Crystal & Symmetry & Method & Reciprocal dispersive power \\
\hline
Pb2Cu(AlO3)2 & P21/m & ML-r2SCAN shifted to the HSE06 gap & 15.9 \\